# ML estimates for materials that may not exist (not simulated directly)

According to ML-PBEsol, C₃FeNb₄S₇Sc₄ (P4/mmm) has a formation energy of -1.27 eV atom⁻¹.

At the ML-HSE06 level, HfSi2S6 (Fdd2) shows a formation energy of -1.02 eV atom⁻¹.

At the ML-r2SCAN level, CdZn4O5 (I-4) shows a formation energy of -1.52 eV atom⁻¹.

At the ML-r2SCAN level, francium niobium oxide (Fr₂Nb₄O₁₁) (P1̄) shows a formation energy of -2.81 eV atom⁻¹.